Ga<sub>3</sub>Sb<sub>5</sub>O<sub>12</sub> (I-43m) / ML-r²SCAN / ε<sub>∞</sub> (r2SCAN): 4.46